Neural-network predictions for real and hypothetical materials (not first-principles results):

ML-r2SCAN run on Ba14CrSi12RuO39 (P212121) finished: hole mass = 44 m_e
ML-HSE06+SOC run on Si0.78125Ge0.125Sn0.09375/Si0.46875Ge0.46875Sn0.0625 grown on Ge(110) (remark: this method failed a lab check) finished: hole barrier from the first layer into the second = -0.1 eV
ML-r2SCAN+rVV10 run on amorphous Nb0.73Ga0.19Ta0.08O2.31 (remark: a learned potential made the glass) finished: density = 4.5 g/cm³
ML-r2SCAN run on Sc4Mg9N3 (scandium magnesium nitride) (R-3m, no. 166), neutral vacancy on the nitrogen sublattice (V_N), N-rich finished: formation energy = 4.3 eV
ML-r2SCAN+rVV10 run on Na2O(110) on Cu(100), lattice match 3 (remark: this method failed a lab check) finished: work of separation = 1.3 J/m²
ML-r2SCAN run on Y2MgSi2 (yttrium magnesium silicide) (P4/mbm, no. 127) finished: bulk modulus = 82 GPa
ML-r2SCAN with HSE06's shift run on amorphous Ta0.63Si0.2Ti0.13Ga0.04O2.29 (remark: a learned potential made the glass; this method failed a lab check) finished: predicted Tauc gap = 4.6 eV
an ML model of the study of a defect (r2SCAN, against HSE06's band edges) run on Ca2TiSnO6 (calcium titanium tin oxide) (P21/c, no. 14), scandium substituting for titanium (Sc_Ti) (remark: further charges may be stable) finished: defect's formation energy in mid-gap, under the growth that favours it = -0.1 eV
ML-r2SCAN+rVV10 with HSE06 band edges run on CuAlS2(110)/GaAs(110) finished: valence offset (film less substrate) = -1.0 eV
ML-r2SCAN run on (001)-oriented Sn3SiS8 surface (Immm, no. 71) finished: ionization potential = 6.6 eV
ML-r2SCAN run on amorphous Te0.63Ge0.22Zr0.15 (remark: a learned potential made the glass) finished: static dielectric constant = 24
ML-r2SCAN+U run on Ce7Cu2O16 (cerium copper oxide) (Pnma, no. 62), single O ↔ Ce site swap, charge: 0 finished: energy to exchange two nearby atoms = 8.0 eV
ML-r2SCAN+rVV10 run on GaN(11−20)/Cu3Au(111) interface (remark: this method failed a lab check) finished: work of separation = 1.7 J/m²
ML-r2SCAN+rVV10 run on K2W3O9(TeO3) (P31c, no. 159) finished: formation energy = -2.2 eV/atom
ML-PBEsol run on WSi (tungsten silicide) (Cmcm, no. 63) finished: predicted band gap = 0.0 eV
ML-r2SCAN run on (001)-oriented GaFe8SiPd8 surface (Pmm2, no. 25) finished: adsorption energy of H by r2SCAN = -0.3 eV
ML-DD-RSH-CAM run on calcium metaphosphate (Cc, no. 9), nitrogen substituting for oxygen (N_O) (remark: further charges may be stable) finished: transition level above valence band (0/-1) = 4.6 eV
ML-r2SCAN+rVV10 run on amorphous Si0.55Zn0.45O1.55 (remark: a learned potential made the glass) finished: Young's modulus = 69 GPa
ML-r2SCAN run on SrMnOSe (P21/m, no. 11) finished: shear modulus = 20 GPa
ML-r2SCAN and r2SCAN+rVV10 run on Cs4BeV2TeSe6 (C2, no. 5) finished: static dielectric constant = 8
ML-r2SCAN+rVV10 run on C26H32N4O8Zn (P-1) finished: hole mass = 11 m_e
ML-HSE06 run on ErWO4F (P-1, no. 2) finished: electronic permittivity = 3.1
an ML model of a dielectric-dependent hybrid+SOC run on BaSnO3/YIn0.75Lu0.25O3 grown on KNbO3(001) (remark: this method failed a lab check) finished: hole barrier from the first layer into the second = -0.9 eV
ML-r2SCAN+rVV10 with HSE06 band edges run on BeTe(110)/TaON(100) finished: valence offset (film less substrate) = 2.4 eV
ML-r2SCAN+D3 run on amorphous Te0.51S0.26Ge0.23 (remark: a learned potential made the glass) finished: formation energy = -0.1 eV/atom
ML-r2SCAN run on Ba(O2)3 (C2/c, no. 15) finished: mean lattice thermal conductivity with one isotope of each element at 300 K by the Boltzmann equation in r2SCAN = 1.3 W/(m K)
ML-r2SCAN run on amorphous Ta0.65N0.35 (remark: a learned potential made the glass) finished: density = 14.7 g/cm³
an ML model of the study of a defect (r2SCAN, against HSE06's band edges, with one trapped carrier's self-interaction removed) run on CdTe (P63mc), Sn on Te's site (remark: further charges may be stable) finished: defect's formation energy in mid-gap, under the growth that favours it = 1.9 eV
ML-r2SCAN run on Pd (Fm-3m), dilute Ge solute finished: heat of solution from its element = -1.4 eV
ML-r2SCAN run on In2Ga4O9 (indium gallium oxide) (P-3c1, no. 165) finished: static dielectric constant = 15
ML-r2SCAN run on Tm-Th-Bi-Au compound Tm3Th3Bi8Au6 (Cmmm, no. 65) finished: bulk modulus = 80 GPa
ML-r2SCAN run on Ba6AgAu2N (R3) finished: formation energy = -0.5 eV/atom